Machine-learning estimates, not calculations

Compound	Space group	Case	Theory	Result
wurtzite GaN	P63mc	nearest-neighbor pair of Y replacing a Ga atom and Ga on the N site	estimated HSE06	fixed-charge binding energy (q = +2) 0.53 eV
β-Si3N4	P63/m	V_N-O_i complex	ML-predicted HSE06	binding energy for v_N(-1) + O_i(-2) → v_N–O_i(-3) 0.35 eV
monoclinic HfO2	-	W-on-Hf substitution next to Ta occupying one Hf site	ML-predicted HSE06	binding energy for E_F pinned at the conduction band's bottom -0.13 eV
alpha-quartz SiO2	P3221	complex of Li in place of one Si atom and a missing O atom	estimated HSE06	energy gain upon Li_Si(0) + v_O(+2) → Li_Si–v_O(+2) 2.98 eV
sinoite (Si2N2O)	-	substitutional Cl on the O sublattice next to Mo in place of one Si atom	estimated HSE06	binding energy of the -2 complex 0.38 eV
rutile GeO2	P42/mnm	C_i defect and the C_O substitutional defect on neighbouring sites	surrogate HSE06	pair binding energy at total charge +8 -2.56 eV
monoclinic ZrO2	-	one Fe atom in place of a host Zr atom directly beside I occupying one O site	estimated HSE06	binding energy of the pair in charge state -1 1.52 eV
4H-SiC	P63mc	substitutional P on the Si site paired with a vacant Si site at nearest-neighbour distance	ML-predicted HSE06	binding energy, neutral complex from neutral partners 2.51 eV
bixbyite Y2O3	-	complex of Ti substituting for Y and a Zn_Y substitution	ML-predicted HSE06	binding energy associated with Ti_Y(-1) + Zn_Y(-2) → Ti_Y–Zn_Y(-3) 0.24 eV
α-Al2O3	R-3c	nearest-neighbor pair of a F interstitial and substitutional Fe on the Al sublattice	ML-HSE06	equilibrium binding energy at the valence band's top -0.57 eV
h-BN	P63/mmc	interstitial nitrogen beside a Co_i interstitial	ML-predicted HSE06	binding energy at E_F = the conduction band's bottom 2.5 eV
monoclinic Ga2O3	-	interstitial Ni atom with a single O interstitial as its nearest neighbour	ML-HSE06	pair binding energy at total charge +2 0.3 eV